Surrogate-model predictions

According to surrogate r2SCAN+rVV10, hexagonal Be (10-10) on hexagonal Zn (0001) has a work per unit area to separate the interface into two free surfaces of 2.02 J/m^2.
At the surrogate r2SCAN+rVV10 level, hexagonal Mg (10-10) on zircon-type ZrSiO4 (110) (remark: this method failed a lab check: work of separation) shows a work per unit area to separate the interface into two free surfaces of 0.83 J/m^2.